Surrogate-model predictions

| Formula | Space group | Case | Method | Result |
|---|---|---|---|---|
| 4H-SiC | - | complex of Ru replacing a C atom and an extra, interstitial O atom | ML-HSE06 | binding energy (positive if they attract) (Ru_C(-1) + O_i(0) → Ru_C–O_i(-1)) 1.97 eV |
| monoclinic ZrO2 | P21/c | Si on Zr's site next to interstitial Fe | estimated HSE06 | binding energy of the neutral pair 0.98 eV |
| ferroelectric orthorhombic HfO2 | - | Ni_Hf-V_O complex | estimated HSE06 | energy lowering upon pairing, Ni_Hf(-2) + v_O(0) → Ni_Hf–v_O(-2) 0.87 eV |
| wurtzite GaN | - | Cu_Ga-F_i pair | ML-estimated HSE06 | binding energy at E_F = the valence band's top 0.76 eV |
| β-Ga2O3 | C2/m | nearest-neighbour configuration of the Ga_i defect and substitutional Mo on the Ga site | ML-estimated HSE06 | binding energy of the +1 complex 0.74 eV |